Approximate values: calculated results with some random noise added.

Question: For largely disordered TlZn on an a-ZrO₂ substrate, with 7 interfacial O atoms per nm² (remark: a learned potential made the glass), what is the unrelaxed work of separation in approximate r2SCAN? Answer: 3.25 J/m².
The table lists the approximate r2SCAN unrelaxed work of separation for crystalline Hf₃Al on an a-ZrO₂ substrate, with 7 interfacial O atoms per nm² (remark: a learned potential made the glass) as about 3.39 J/m².
For ML BiOBr contacted by Co(101̄0), the unrelaxed work of separation expected from approximate r²SCAN+rVV10 is about 0.1 J/m².
System: ML MoTe₂ contacted by VSe₂; functional: approximate r²SCAN+rVV10; unrelaxed work of separation: 0.46 J/m².
What does approximate r2SCAN give for the unrelaxed work of separation of Fe on an a-HfO₂ substrate (remark: a learned potential made the glass)? 2.62 J/m².
In this work, the unrelaxed work of separation for crystalline AgCu on an a-HfO₂ substrate (remark: a learned potential made the glass) at the approximate r2SCAN level is about 0.4 J/m².
Within the approximate r²SCAN+rVV10 approximation, the unrelaxed work of separation for ML WSi₂N₄ contacted by Zn(101̄0) takes the value 0.2 J/m².
For ML GaS contacted by Rh(111), approximate r²SCAN+rVV10 gives the unrelaxed work of separation as about 1.09 J/m².
For monolayer WSi2N4 on TaN(110) (remark: the sheet didn't stay whole), the unrelaxed work of separation expected from approximate r²SCAN+rVV10 is about 0.99 J/m².
The unrelaxed work of separation obtained with approximate r²SCAN+rVV10 for monolayer ZrNCl on Pd(111) is 0.28 J/m².
The approximate r2SCAN unrelaxed work of separation for BaCr on amorphous ZrO2 (remark: a learned potential made the glass) is about 2.50 J/m².
With the approximate r²SCAN+rVV10 functional, the unrelaxed work of separation for monolayer BiOBr on Pt(100) works out to 0.87 J/m².
Within approximate r2SCAN, the unrelaxed work of separation for Pt₃Nb on an a-HfO₂ substrate (remark: a learned potential made the glass) comes to 2.4 J/m².
When ML PdSe₂ contacted by NbS₂ is treated with approximate r²SCAN+rVV10, the unrelaxed work of separation is 0.28 J/m².
Entry for ML SnS contacted by Pt(100) (remark: the sheet didn't stay whole): approximate r²SCAN+rVV10 unrelaxed work of separation = about 2.1 J/m².
For ML GaSe contacted by Ti₂CCl₂, we find the approximate r²SCAN+rVV10 unrelaxed work of separation to be about 0.07 J/m².
Note that the approximate r²SCAN+rVV10 unrelaxed work of separation for ML SnSe contacted by Rh(100) (remark: the sheet didn't stay whole) is 3.7 J/m².
In the approximate r²SCAN+rVV10 description of ML PbI₂ contacted by CuZn(110), the unrelaxed work of separation is about 0.14 J/m².
